Rb2Ce(BO3)2 (R-3m) was studied in ML-r2SCAN with spin–orbit coupling, where its linear spin-splitting coefficient for holes equals 0.000 eV Å.
Within ML-r2SCAN with spin–orbit coupling, HgBeS2 (Pna21) is found to have a linear spin-splitting coefficient for holes of 0.101 eV Å.
Within ML-r2SCAN with spin–orbit coupling, NaSbN2 (P-1) is found to have a linear spin-splitting coefficient for holes of 0.000 eV Å.
Within ML-r2SCAN with spin–orbit coupling, Mg3Al2Ge3P8 (P-4) is found to have a linear spin-splitting coefficient for holes of 0.069 eV Å.
Within ML-r2SCAN with spin–orbit coupling, C3H10Cl5Hg2O (P-1) is found to have a linear spin-splitting coefficient for holes of 0.000 eV Å.
CaAgPaSe4 (Imma) was studied in ML-r2SCAN with spin–orbit coupling, where its linear spin-splitting coefficient for holes equals 0.000 eV Å.
Within ML-r2SCAN with spin–orbit coupling, Tb3NbO7 (Cmcm) is found to have a linear spin-splitting coefficient for holes of 0.000 eV Å.
Within ML-r2SCAN with spin–orbit coupling, C14H13Cl2NO2S (P-1) is found to have a linear spin-splitting coefficient for holes of 0.000 eV Å.
Within ML-r2SCAN with spin–orbit coupling, Sr2YPaO6 (R-3) is found to have a linear spin-splitting coefficient for holes of 0.000 eV Å.
Within ML-r2SCAN with spin–orbit coupling, SrTbAuS3 (Cmcm) is found to have a linear spin-splitting coefficient for holes of 0.000 eV Å.
Rb2Mg3Mo6O16 (P-3m1) was studied in ML-r2SCAN with spin–orbit coupling, where its linear spin-splitting coefficient for holes equals 0.000 eV Å.
Within ML-r2SCAN with spin–orbit coupling, Sr3P3N7 (P2/c) is found to have a linear spin-splitting coefficient for holes of 0.000 eV Å.